Output of a DFT surrogate for real and hypothetical materials

- BiTaS4 (C2/c): ML-r2SCAN+rVV10 hole mass 0.8 m_e
- BaGe2NbN5 (P63mc): ML-r2SCAN+rVV10 static dielectric constant 28